Approximate values: calculated results with some random noise added.

Approximate r2SCAN | N in place of Sb at the interface of InAs on GaSb(001) (1.33×10¹⁴ per cm²) | segregation energy (from the interior of GaSb) | about -0.32 eV
With approximate r2SCAN, the segregation energy (from the interior of GaAs) for interfacial Sn occupying Ga or In lattice sites in the In0.5Ga0.5P/GaAs(001) heterostructure (1.56×10¹⁴ cm⁻²) is -0.03 eV.
In approximate r2SCAN, the segregation energy (from the interior of Ge) associated with substitutional Tl on the Ge site at the GaAs/Ge(110) interface (1.46×10¹⁴ cm⁻²) is -0.2 eV.
Method: approximate r2SCAN; property: segregation energy (from the interior of In0.25Ga0.75As); structure: interfacial B occupying Ga or In lattice sites in the In0.25Ga0.75As/GaAs(001) heterostructure (0.78×10¹⁴ cm⁻²); value: about 0.07 eV.
For the segregation energy (from the interior of GaN) of interfacial Sc occupying Ga or In lattice sites in the In0.25Ga0.75N/GaN(0001) heterostructure (2.85×10¹⁴ cm⁻²) (remark: a nearly equal site gives another shift), approximate HSE06 yields -0.1 eV.
